Surrogate-model predictions

ML-HSE06 gives the carbon-beryllium pair (C_O–Be_Al) in corundum (alumina) (remark: shallow levels aren't counted) an ε(-1/-2) − E_v of 4.69 eV. surrogate HSE06 gives the indium-calcium pair (In_Al–Ca_Al) in aluminum nitride (remark: shallow levels aren't counted) an acceptor ionization energy (0/-1) of 1.08 eV. ML-predicted HSE06 gives the gallium-fluorine pair (Gaᵢ–Fᵢ) in gallium nitride (remark: shallow levels aren't counted) an ε(+2/0) − E_v of 2.57 eV. ML-estimated HSE06 predicts that the indium-cadmium pair (In_Hf–Cd_Hf) in monoclinic hafnium oxide (remark: shallow levels aren't counted) has an acceptor ionization energy (0/-1) of 0.81 eV.